At the ML-r2SCAN+U level, a neutral vacancy on the O sublattice (VO) in FeTiPO6 (space group P-31c, No. 163) (in the oxygen-rich limit) shows an energy of formation of 3.64 eV. According to ML-DFT-r2SCAN, a neutral vacancy on the Ni sublattice (VNi) in cubic Laves phase GdNi2 (in the nickel-rich limit) has an energy of formation of 1.65 eV. At the ML-DFT-r2SCAN level, a neutral vacancy on the S sublattice (VS) in CsCrGeSeS3 (space group R-3, No. 148) (in the sulfur-rich limit) shows an energy of formation of 1.95 eV. According to ML-DFT-r2SCAN, a neutral vacancy on the O sublattice (VO) in Li2HgTiO4 (space group I-42m, No. 121) (in the oxygen-rich limit) has an energy of formation of 3.10 eV. At the ML-DFT-r2SCAN level, a neutral N vacancy in Co4InN5 (space group I-4) (N-rich) shows an energy of formation of 0.46 eV. At the ML-DFT-r2SCAN level, a neutral vacancy on the Si sublattice (VSi) in HfTiNbSi2Ir2 (space group Amm2, No. 38) (in the silicon-rich limit) shows an energy of formation of 3.22 eV. At the ML-DFT-r2SCAN level, a neutral Mg vacancy in CaMg2N2 (space group P-3m1) (Mg-rich) shows an energy of formation of 4.24 eV. At the ML-DFT-r2SCAN level, a neutral vacancy on the Nb sublattice (VNb) in NbPd9In2 (space group P4/mmm, No. 123) (in the niobium-rich limit) shows an energy of formation of 3.17 eV. At the ML-DFT-r2SCAN level, a neutral vacancy on the Ba sublattice (VBa) in BaPd2As2 (space group P4/nmm, No. 129) (in the barium-rich limit) shows an energy of formation of 4.39 eV. At the ML-r2SCAN+D4 level, a neutral vacancy on the S sublattice (VS) in W2MoS6 (space group Cmcm, No. 63) (in the sulfur-rich limit) shows an energy of formation of 3.09 eV. According to ML-r2SCAN+U, a neutral vacancy on the O sublattice (VO) in Sr4Li3Be3Co10O28 (space group P4/mmm, No. 123) (in the oxygen-rich limit) has an energy of formation of 0.07 eV. According to ML-r2SCAN+rVV10, a neutral vacancy on the Th sublattice (VTh) in RbAuThS3 (space group Cmcm, No. 63) (in the thorium-rich limit) has an energy of formation of 9.49 eV.